Predictions of a model fitted to DFT

| Crystal | Symmetry | Case | Theory | Remark | Result |
|---|---|---|---|---|---|
| P63/mmc Re(0001) on Fddd BaAu2P4(001) | - | - | ML-r²SCAN+rVV10 | - | dipole potential step across the interface 0.40 eV |
| Rb2PtI2Cl4 | I4/mmm | - | ML-r²SCAN+rVV10 shifted to the HSE06 gap | - | refractive index at 589 nm 2.56 |
| LaHfVC3 | I-4 | - | ML-r2SCAN meta-GGA | - | reflectivity at 650 nm 46.8 % |
| AuSn(0001) [P63/mmc] on top of Si(111) [Fd-3m], lattice match 2 | - | - | ML-r²SCAN+rVV10 | - | closest atomic contact across the interface 2.42 angstrom |
| CsCuSe2(100) surface | P21/c | - | ML-r2SCAN meta-GGA | - | occupied surface-state energy relative to the VBM 0.135 eV |
| Ca4Rh3Zn | Pmm2 | - | ML-r2SCAN meta-GGA | - | −ε1/ε2 at 633 nm 0.15 |
| CoSnTaO6 | P-31m | - | ML-r²SCAN+U+rVV10 | - | volume 10.6 A^3/atom |
| Sr2GeNaO6 | P21/c | - | ML-r2SCAN meta-GGA | - | Young's modulus E 112 GPa |
| La3Ce3Ta3N7 | R-3m | - | ML-r2SCAN meta-GGA | - | minimum plasma frequency 1.82 eV |
| SrY2Si3O10 | P-1 | H interstitial, growth conditions giving the lowest defect formation energy | ML-r²SCAN with HSE06 band edges | further charges may be stable | formation energy at the VBM for charge state -1 6.45 eV |
| NiAuF5 | P-1 | - | ML-r2SCAN meta-GGA | - | energy separation ΔE to the next valence band 0.237 eV |
| Ba5SiAt4 | Pmma | - | ML-r²SCAN+rVV10 | - | abs. cross section per particle volume (small sphere in water, 400–700 nm) 13.2 μm²/μm³ |
| CoSi2(111) [Fm-3m] on top of Fe3Al(110) [Fm-3m] | - | - | ML-r²SCAN+rVV10 | - | junction contact potential 0.37 eV |
| Tb2MgIn2S6 | Pna21 | Gd atom occupying a S lattice site, growth conditions giving the lowest defect formation energy | ML-r²SCAN+rVV10 with HSE06 band edges | further charges may be stable | formation energy at the VBM for charge state -1 5.39 eV |
| Hf4ZrMnBi2 | I4/mcm | - | ML-r2SCAN meta-GGA | - | formation enthalpy with spin-orbit coupling -0.25 eV per atom |
| ScInSn | P4/nmm | - | ML-r2SCAN meta-GGA | - | electrical resistivity times electron MFP 16.2 ×10⁻¹⁶ Ω m² |
| Ag3Pd4Al4 | P-1 | - | ML-r2SCAN meta-GGA | - | elastic constant C44 46.4 GPa |
| Y2FePdP | Pm | - | ML-r2SCAN meta-GGA | - | vt 2.61 km s⁻¹ |
| K4Ge(P2F6)2 | C2/c | - | ML-r²SCAN+rVV10 shifted to the HSE06 gap | - | direct optical absorption coefficient α at λ = 589 nm 0.0 per μm |
| SnPTe4 | C2/m | - | ML-r²SCAN+rVV10 | - | reflectivity at the dip wavelength 48.6 % |
| Cr2W4Pt3 | P-3m1 | - | ML-r2SCAN meta-GGA | - | imaginary dielectric function ε2 (interband only) at 3 eV 22.8 |
| PtIn2 on 4H-SiC(0001) | - | - | ML-r²SCAN with HSE06 band edges | this method failed a lab check | p-type Schottky barrier 1.57 eV |
| scandium(III) sulfide (Sc2S3) | Pnnm | - | ML-r²SCAN shifted to the HSE06 gap | - | optical birefringence at 589 nm 0.125 |
| YScO3 | R-3c | at 300 K | ML-r2SCAN meta-GGA | - | ω at 90% κph accumulation 412 cm-1 |